Ag₃WO₃F₃ in R3, rhombohedral was studied in ML-r2SCAN, where its vt equals 1.188 km s⁻¹.
Fe₃CoIr₂ in P3̄m1, trigonal was studied in ML-r2SCAN, where its vt equals 2.76 km s⁻¹.
Within ML-r2SCAN, Y2Ag2GeRh in R-3m is found to have a vt of 2.14 km s⁻¹.
LaScRuGe₂ in I4̄m2, tetragonal was studied in ML-r2SCAN, where its vt equals 2.61 km s⁻¹.
Mg₁₄CuZn in P6̄m2, hexagonal was studied in ML-r2SCAN, where its vt equals 3.31 km s⁻¹.
CoZnTaS₅ in C2/c, monoclinic was studied in ML-r2SCAN, where its vt equals 2.35 km s⁻¹.
ZnGa2TiO6 in P21/c was studied in ML-r2SCAN, where its vt equals 3.55 km s⁻¹.
ZnScTiS4 in Imma was studied in ML-r2SCAN, where its vt equals 3.24 km s⁻¹.
Within ML-r2SCAN, Sr2SnO2S2 in I4/mmm is found to have a vt of 3.12 km s⁻¹.
Ge₄Mo₁₀As₃N in C2/m, monoclinic was studied in ML-r2SCAN, where its vt equals 3.21 km s⁻¹.
Within ML-r2SCAN, lithium carbodiimide in I4/mmm, tetragonal is found to have a vt of 3.07 km s⁻¹.
Al₂YBr₈ in C2/c, monoclinic was studied in ML-r2SCAN+U+rVV10, where its vt equals 1.25 km s⁻¹.
GaRhO3 in P21/c was studied in ML-r2SCAN, where its vt equals 3.53 km s⁻¹.
Ca₄Mg₅Ge₆ in Cmc2₁, orthorhombic was studied in ML-r2SCAN, where its vt equals 3.29 km s⁻¹.
LaAc₃ in P6₃/mmc, hexagonal was studied in ML-r2SCAN, where its vt equals 1.26 km s⁻¹.
Ba₇Sm₃Ta₃Cu₂As₂O₂₆ in C2/c, monoclinic was studied in ML-r2SCAN, where its vt equals 3.01 km s⁻¹.